Estimated by a model fitted to DFT

At the surrogate hybrid DFT (HSE06) level, Be on B's site next to Ta on B's site in h-BN (P63/mmc) (remark: shallow levels aren't counted) shows a (0/1−) CTL above the VBM of 4.06 eV.

According to ML-hybrid DFT (HSE06), a defect pair of zirconium-site lanthanum and zirconium-site carbon in m-ZrO2 (remark: shallow levels aren't counted) has a (3−/5−) CTL above the VBM of 4.95 eV.